Estimates, from a fitted model

# ML-estimated highest optical phonon frequency [cm^-1]; ML-estimated average atomic volume [Å³]
SrH9C10N8: 3300 11.24
F: 1100 15.15
CsAuO2: 670 23.7
RbEu4ClO10: 810 15.11
DyMg2H7: 1600 9.37
CaEuAlO4: 710 12.19
VCrWO7: 1000 13.87
Cs2NaMn(CP)6: 1600 24.6
CeCdGe: 200 24.6
Cl0.9I0.1 (space group Cmce): 450 29.0
TbBBr: 750 20.4
Na6CoBr8 (space group Fm-3m): 190 27.3
HgCl2O2: 860 20.9
Ca11VW3N15: 940 15.03
CaTiFe7BiO15: 760 11.20
Sr2InAsO6 (space group R3): 810 12.58
PSeN (space group P21/c): 1100 20.2
BaMn0.1Re0.9H9 (space group P63/mmc): 2000 10.33
Cr3SrLiMnO8: 750 10.84
Ce2CoMnO6: 610 11.71
Na4La3V3Fe2O17: 860 12.95
Ti8P5O3 (space group R-3m): 480 13.26
K2SnF6: 580 15.23
CuPtC2 (space group P4/mmm): 1400 12.07
CaZn3Pb2Se6: 250 24.9
NiO2 (space group Pa-3): 660 9.00
Rb7O: 190 70.3
MgGe2CaO6: 880 11.73
CaZn(CO3)2: 1400 10.60
Zr0.97V0.03N0.96: 520 11.96
GdBiO3: 600 15.58
CrH12I(N2Br)2: 2800 13.03